ML estimates (not calculations).

When a C atom occupying an As lattice site (CAs) in Tl₂RbAsS₂ [I-4m2, No. 119] is calculated with ML-r2SCAN+rVV10 with HSE06 band edges (remark: further charges may be stable), the ε(0/-) − Ev is 0.42 eV.
We ran ML-DFT (r2SCAN) on Lu2GeO5 [Pm-3m] and found that its G-modulus is 76 GPa.
When Ti₆TlO₄N₄ [P-1, No. 2] is calculated with ML-DFT (r2SCAN), the G-modulus is 47.6 GPa.
When a CuAu (101) coating on SiO₂ (100) (rutile type) is calculated with ML-r2SCAN+rVV10 (remark: this method failed a lab check), the work of separation is 0.37 J/m2.